Machine-learning estimates, not calculations

At the ML-r2SCAN+rVV10 level, tetragonal Y2BiO2 (103) grown on tetragonal WSi2 (110) shows a W_sep of 1.68 J m⁻².
At the ML-r2SCAN+rVV10 level, tetragonal NbP (103) grown on hexagonal WSe2 (0001) (remark: this method failed a lab check: work of separation) shows a W_sep of 0.39 J m⁻².
At the ML-r2SCAN+rVV10 level, Cmce CoGe2(110) on P-31m SrSb2O6(11-20) (remark: this method failed a lab check: work of separation) shows a W_sep of 1.65 J m⁻².
According to ML-r2SCAN+rVV10, cubic NaBr (100) grown on zinc-blende ZnTe (100) has a W_sep of 0.38 J m⁻².
At the ML-r2SCAN+rVV10 level, bcc V (100) grown on rhombohedral Ti8C5 (01-12) shows a W_sep of 4.87 J m⁻².
At the ML-r2SCAN+rVV10 level, tetragonal Cu2S (100) grown on cubic GaN (110) shows a W_sep of 0.66 J m⁻².
At the ML-r2SCAN+rVV10 level, Fm-3m Au(110) on I-42d CuAlTe2(110) (remark: this method failed a lab check: work of separation) shows a W_sep of 1.25 J m⁻².
At the ML-r2SCAN+rVV10 level, tetragonal CdZnTe2 (112) [zincblende (110)] grown on rhombohedral RbErS2 (10-14) shows a W_sep of 0.4 J m⁻².
According to ML-r2SCAN+rVV10, Fm-3m HoS(100) on F-43m AlSb(100) (remark: this method failed a lab check: work of separation) has a W_sep of 1.08 J m⁻².
At the ML-r2SCAN+rVV10 level, hexagonal YGa2 (10-11) grown on rhombohedral RbYS2 (0001) (remark: this method failed a lab check: work of separation) shows a W_sep of 0.26 J m⁻².
At the ML-r2SCAN+rVV10 level, P63mc MoN(10-11) on Pnma PtGe(001) shows a W_sep of 2.64 J m⁻².
At the ML-r2SCAN+rVV10 level, orthorhombic PtSi (100) grown on β′-NbRu (101) shows a W_sep of 3.95 J m⁻².
According to ML-r2SCAN+rVV10, WC-type MoP (10-10) grown on tetragonal YB4 (001) has a W_sep of 3.15 J m⁻².
At the ML-r2SCAN+rVV10 level, orthorhombic Nb5B6 (010) grown on tetragonal CdSiAs2 (110) (remark: this method failed a lab check: work of separation) shows a W_sep of 3.03 J m⁻².
According to ML-r2SCAN+rVV10, monoclinic NbTe2 (20-1) grown on cubic CoSi2 (111) has a W_sep of 0.76 J m⁻².
According to ML-r2SCAN+rVV10, TiN (001) in contact with PbO (001) (remark: this method failed a lab check: a work of adhesion's change between two substrates) has a W_sep of 0.53 J m⁻².
According to ML-r2SCAN+rVV10, trigonal Ag2F (10-10) grown on rutile RuO2 (100) has a W_sep of 1.06 J m⁻².
According to ML-r2SCAN+rVV10, hexagonal ScTe (10-10) grown on tetragonal Fe2B (101) has a W_sep of 1.22 J m⁻².
According to ML-r2SCAN+rVV10, cubic MgPd (110) grown on orthorhombic BaZnOS (110) (remark: this method failed a lab check: work of separation) has a W_sep of 1.51 J m⁻².
At the ML-r2SCAN+rVV10 level, P213 RhSi(111) on Fm-3m Co(111) shows a W_sep of 3.72 J m⁻².
At the ML-r2SCAN+rVV10 level, Pm-3m PrHg(111) on Im-3m Mo(110) shows a W_sep of 2.74 J m⁻².
According to ML-r2SCAN+rVV10, Pm-3m NbIr3(110) on R-3m RbNdO2(10-14) (remark: this method failed a lab check: work of separation) has a W_sep of 1.49 J m⁻².
At the ML-r2SCAN+rVV10 level, MAX-phase Ti2AlN (0001) grown on hexagonal WB2 (0001) shows a W_sep of 7.16 J m⁻².
According to ML-r2SCAN+rVV10, α-CdP2 (110) grown on antiperovskite Sr3BiN (110) has a W_sep of 0.93 J m⁻².